Machine-learning estimates for materials that may not exist:

[ML-r²SCAN+rVV10 with HSE06 band edges] ZrOS(100) (P213)/NaCl(100) (Fm-3m) interface: valence band offset Ev(ZrOS) − Ev(NaCl) = 2.4 eV
[ML-r²SCAN+rVV10 with HSE06 band edges] ZnS(110) (F-43m)/C(100) (Fd-3m) interface: valence band offset Ev(ZnS) − Ev(C) = -1.0 eV